# Surrogate-model predictions for real and hypothetical materials (not calculations)

1. CaWO4 (calcium tungsten oxide) (space group I4_1/a, #88), Ca-on-W antisite defect, in the growth limit that most favours this defect: ML-r2SCAN with HSE06 band edges (remark: further charges may be stable) defect formation enthalpy with the Fermi energy at midgap 3.66 eV
2. Ge14H12O3 (space group P-1, #2): ML-r2SCAN+rVV10 electron effective mass m* 0.66 m₀
3. non-crystalline In0.61Mg0.21Si0.18O1.485: ML-r2SCAN+rVV10 (remark: a learned potential made the glass) ρ 5.47 g/cm^3
4. Sc-Ni-Sn-Ru compound Sc6Ni4SnRu2 (space group Cm, #8): ML-HSE estimated electronic band gap 0.00 eV
5. Mg3HfO5 (magnesium hafnium oxide) (space group P-1, #2): ML-r²SCAN ε∞ (r2SCAN) 3.40
6. Ca8Zn7BeO16 (calcium zinc beryllium oxide) (space group Cm, #8), (40-1) facet: ML-r²SCAN E_surf 1.10 J m⁻²
7. F-43m InAs(110) on P42/mnm NiF2(110): ML-r2SCAN+rVV10 with HSE06 band edges Ev(film) - Ev(substrate) 3.15 eV
8. CaCd2Hg3Cl9 (calcium cadmium mercury chloride) (space group Pc, #7): ML-r2SCAN+rVV10 electron effective mass m* 1.76 m₀